Surrogate-model predictions

Pnma Pd3B(110) on Pnma Ca2Sn(100) by ML-estimated r²SCAN+rVV10 (remark: this method failed a lab check: work of separation) → work of separation 2.3 J m-2
F-43m TiCoSb(110) grown on Fm-3m RbI(110) by ML-estimated r²SCAN+rVV10 → work of separation 0.7 J m-2
P4/mmm MnPt(001) grown on I4/mmm Ba₃In₂O₆(001) by ML-estimated r²SCAN+rVV10 (remark: this method failed a lab check: work of separation) → work of separation 1.5 J m-2
Im-3m W(100) on Fm-3m LaS(100) by ML-estimated r²SCAN+rVV10 → work of separation 2.1 J m-2
R-3m MoB₂(10-14) grown on P6₃/mmc NbSe₂(0001) by ML-estimated r²SCAN+rVV10 → work of separation 1.2 J m-2
P4₂/nmc HfO₂(100) grown on P2/c GdTaO₄(001) by ML-estimated r²SCAN+rVV10 → work of separation 1.9 J m-2
Y₂Si₂O₇(110) covered by Pd(111) by ML-estimated r²SCAN+rVV10 (remark: this method failed a lab check: a work of adhesion's change between two substrates) → work of separation 1.1 J m-2
P4/mmm TiAl(101) grown on Pm-3m YPt₃(100) by ML-estimated r²SCAN+rVV10 → work of separation 4.9 J m-2
R-3m CuFeO₂(01-12) grown on R-3m NaRhO₂(10-14) by ML-estimated r²SCAN+rVV10 → work of separation 2.4 J m-2
P6/mmm ScB₂(10-11) grown on P6₃/mmc Nd(0001) by ML-estimated r²SCAN+rVV10 → work of separation 2.5 J m-2
Fm-3m Cu(100) grown on P-3m1 Ag₂BaS₂(10-11) by ML-estimated r²SCAN+rVV10 (remark: this method failed a lab check: work of separation) → work of separation 1.2 J m-2
Fdd2 Y₃Ge₅(010) grown on Fm-3m NaBr(100) by ML-estimated r²SCAN+rVV10 (remark: this method failed a lab check: work of separation) → work of separation 0.4 J m-2
Fm-3m ScB12(100) on Fm-3m MgS(100) by ML-estimated r²SCAN+rVV10 (remark: this method failed a lab check: work of separation) → work of separation 1.1 J m-2
Pm-3m LaCd(100) grown on P6/mmm LaCu₂(10-10) by ML-estimated r²SCAN+rVV10 → work of separation 2.6 J m-2
I4/mcm CoSn₂(110) grown on R-3m Ba₃Nb₂O₈(0001) by ML-estimated r²SCAN+rVV10 (remark: this method failed a lab check: work of separation) → work of separation 0.5 J m-2
Fm-3m NdTe(100) grown on Pnma LaBO₃(101) by ML-estimated r²SCAN+rVV10 (remark: this method failed a lab check: work of separation) → work of separation 0.7 J m-2